A machine-learned model estimated all of the following values to approximate the stated functional; they are not calculations or measurements. Some random noise has been added.

Here the best-site segregation energy for the Zr interstitial where CaGe meets Si(110) (remark: an idealized interface) is given by surrogate DFT (r2SCAN) as about -1.3 eV.
Applied to PdCu$_{3}$ on Si(111) with a substitutional Be atom at the interface (remark: an idealized interface), surrogate DFT (r2SCAN) gives the solute segregation energy (energy with the dopant at its preferred interface site less that with it in the semiconductor) as about -1.87 eV.
According to surrogate DFT (r2SCAN), the solute segregation energy (energy with the dopant at its preferred interface site less that with it in the semiconductor) for a substitutional C atom at an interface site in the Ni$_{5}$Ga$_{3}$/Si(001) stack (remark: an idealized interface) equals about -0.2 eV.
At the surrogate DFT (r2SCAN) level, the best-site segregation energy for a single C interstitial located at the Si(001)/Rh$_{2}$Sb (relaxed from COD 7222905) boundary (remark: an idealized interface) is -2.0 eV.
